Values estimated by a neural network for known or invented materials (not simulated directly):

[ML-HSE06 + SOC] In0.75Al0.25As/AlAs0.6875P0.3125 on GaSb(001) (remark: this method failed a lab check): CBO (AlAs0.6875P0.3125 − In0.75Al0.25As) = 0.34 eV
[ML-DFT (PBEsol)] CoPt in C2/m, (40-3) facet: γ_surf = 2.04 J/m2
[ML-r2SCAN with HSE06 band edges] AlN (000-1)/LaB6 interface (remark: this method failed a lab check): n-type Schottky barrier height = 2.69 eV
[ML-r2SCAN with HSE06's shift] amorphous Si67B18C15 oxide (remark: a learned potential made the glass; this method failed a lab check): predicted Tauc-plot optical bandgap = 7.80 eV
[ML-DFT (r2SCAN)] Ba6MgAl2 in Immm, (010) facet: γ_surf = 0.37 J/m2
[ML-DFT (r2SCAN)] Zn3As2 in P4_2/nmc, (101) facet: ionisation energy = 4.54 eV
[ML-DFT (r2SCAN)] CsGaP in P4_2/mcm, (101) facet: ionisation energy = 2.29 eV
[ML-DFT (r2SCAN)] NaAgO2 in C2/m (remark: without LO-TO splitting): highest-frequency Γ mode without LO–TO splitting = 588 cm^-1